Estimates, from a fitted model

Columns: ML-estimated enthalpy of formation ΔH_f [eV/atom]; ML-estimated bulk modulus [GPa]; ML-estimated average volume per atom [Å³]
CuB2H2O5 -1.8, 50, 9.06
NaSmF4 -4.0, 70, 13.31
Cd2O -0.73, 71, 17.17
Mn2C -0.11, 177, 9.62
CaBi3I2Cl9 -1.2, 19.0, 31.4
Pt3W -0.24, 292, 14.91
CuF6Rb4 -2.6, 30.6, 19.14
Sb4SI4Cl24 -0.61, 8.9, 31.4
C2/m Sc6AsS5 -2.0, 103, 17.83
TeCu2NiO6 -1.1, 127, 10.74
Ba2SnTe4 -1.2, 21.6, 38.7
HfCdHgTe4 -0.56, 27.0, 31.9
Ru2TiAl -0.77, 226, 13.95
Ag8SiO6 -0.73, 84, 14.69
MgGe2PtWO10 -1.9, 126, 11.55
HoMn6Al6 -0.31, 112, 14.82
YFe -0.05, 72, 20.6
Zn3Si4O11 -2.7, 167, 10.03
Sb2AsF15 (#14) -2.3, 12.2, 14.91
MgAl -0.03, 52, 19.65
Im-3 CsHf10 -0.03, 75, 24.5
HfOF2 -4.0, 125, 11.97
V2Pd5 -0.19, 186, 14.25
SeO -0.55, 18.6, 18.76
Si7Mo3 -0.43, 204, 13.41
Ag3P 0.03, 81, 17.45
Al8Si4H2O19 -3.2, 153, 9.69
PbReO3 -1.5, 164, 12.83
V4Na2O11 -2.4, 56, 12.32
Si3O5 -3.0, 42.1, 14.38
Co2BGe -0.25, 217, 10.03
Cl6O6 -0.15, 6.7, 21.2